# Estimates from a network trained on simulations for materials that may not exist (not calculations)

ML-DFT-r2SCAN gives Sr3Ga2SbO9 [P-3m1, No. 164] an ω_p of 1.4 eV.
ML-DFT-HSE06 gives an O vacancy defect in Ba6Al4Zn3Ga2O18 [Pmn21, No. 31] (remark: further charges may be stable) a (-1/0) defect level above the top of the valence band of 4.9 eV.
ML-DFT-r2SCAN gives a-SiO2/a-HfO2 (oxide layer: 50% Ba + 50% Nd) (remark: a learned potential made the glass; this method failed a lab check; the HfO2 is largely crystalline) a V_t shift of -1.04 V.
ML-DFT-r2SCAN gives the (111) surface plane of PrCr3S4 [Pm-3n, No. 223] a specific surface energy of 0.6 J/m².
ML-r²SCAN+rVV10 with HSE06 band edges gives a lead sulfide (100)/orthorhombic barium titanate (100) heterostructure an E_v(PbS) - E_v(BaTiO3) of 2.8 eV.
ML-r²SCAN with HSE06 band edges gives ZrPd3 on AlAs(001) (remark: this method failed a lab check) an n-SBH of 0.9 eV.
ML-DFT-r2SCAN gives amorphous Si88Ti12 oxynitride with 9% N (remark: a learned potential made the glass) an estimated band gap E_g including band-tail states of 2.6 eV.
ML-DFT-r2SCAN predicts that CsK2Nb3O9 [P4mm, No. 99] has an electronic dielectric constant of 4.5.